Machine-learning estimates.

- Ca4LaNb3O12 (space group Im-3m): ML-r2SCAN meta-GGA crystallographic density Dx 4.78 g cm⁻³